Surrogate-model predictions

Task: estimate the surrogate r2SCAN+rVV10 result for Co$_2$MnGa(110) on a K$_3$P(10$\bar{1}$0) substrate (remark: this method failed a lab check: work of separation).
Answer: work of separation 0.72 J/m²

Q: What does surrogate r2SCAN+rVV10 give for hexagonal BN(0001) on a LaAsTe(101) substrate?
A: The work of separation is 0.26 J/m².

Q: What does surrogate r2SCAN+rVV10 give for PtAs$_2$(100) on a Xe(100) substrate?
A: The work of separation is 0.18 J/m².

Q: What does surrogate r2SCAN+rVV10 give for RuSb$_2$(010) on a SrMg$_2$N$_2$(0001) substrate?
A: The work of separation is 0.73 J/m².

Q: What does surrogate r2SCAN+rVV10 give for Fm-3m Cu(110) on Pca21 ZrO2(110) (remark: this method failed a lab check: work of separation)?
A: The work of separation is 1.87 J/m².

Task: estimate the surrogate r2SCAN+rVV10 result for YNi$_2$(110) on a PrMg(110) substrate.
Answer: work of separation 2.81 J/m²

Task: estimate the surrogate r2SCAN+rVV10 result for Cu$_3$Al(100) on a TaSb$_2$(10$\bar{1}$) substrate.
Answer: work of separation 1.48 J/m²

Q: What does surrogate r2SCAN+rVV10 give for LaTe(100) on a LuPO$_4$(110) substrate (remark: this method failed a lab check: work of separation)?
A: The work of separation is 0.62 J/m².